{"compound": "LaTm₃Se₃S₃", "space_group": "I2₁3", "system": "at 300 K", "method": "ML-r2SCAN+rVV10", "median phonon lifetime (heat-carrying modes) [ps]": 19.0}
{"compound": "Ga7BN8", "space_group": "Cm", "system": "interstitial H, in the growth that favours it most", "method": "ML-r2SCAN with HSE06 band edges", "remark": "further charges may be stable", "formation energy (charge -1, Fermi level at VBM) [eV]": 4.69}
{"compound": "AuGaTe", "space_group": "P2₁/c", "method": "ML-r2SCAN+rVV10 shifted to the HSE06 gap", "photon energy hν at the 10 per micron onset of direct absorption [eV]": 1.33}
{"compound": "Nb₂AlGa₂Te₅Se₂", "space_group": "I4/mmm", "method": "ML-r²SCAN", "optical dielectric constant (real part, 633 nm)": 10.8}